IrGeTe (space group P4/m), at 300 K by ML-DFT (r2SCAN) => κ_lat without phonon-isotope scattering 17 W m⁻¹ K⁻¹
BaLa2CdS5 (space group I4/mcm) by ML-DFT (r2SCAN) => isotopically pure average lattice thermal conductivity at 300 K (r2SCAN, BTE) 1.1 W m⁻¹ K⁻¹
Si2S (space group Cmcm), at 300 K by ML-r²SCAN+rVV10 => κ_lat without phonon-isotope scattering 27 W m⁻¹ K⁻¹
Mg2SnO4 (space group Pbam), at 300 K by ML-DFT (r2SCAN) => κ_lat without phonon-isotope scattering 10 W m⁻¹ K⁻¹